Estimates for ideal, clean interfaces

At the surrogate r2SCAN+rVV10 level, P63/mmc Ru(10-10) on R-3m NaInSe2(10-14) (remark: this method failed a lab check: work of separation) shows a work per unit area to separate the interface into two free surfaces of 1.99 J m⁻². According to surrogate r2SCAN+rVV10, orthorhombic Ni₃B(011) on an orthorhombic Sr₂PdO₃(001) substrate (remark: this method failed a lab check: work of separation) has a work per unit area to separate the interface into two free surfaces of 1.8 J m⁻². According to surrogate r2SCAN+rVV10, P-6m2 NbN(10-12) on P-62m TaN(11-20) has a work per unit area to separate the interface into two free surfaces of 3.96 J m⁻². According to surrogate r2SCAN+rVV10, P213 RuSi(100) on I4/mmm Rb2HgO2(001) has a work per unit area to separate the interface into two free surfaces of 0.37 J m⁻².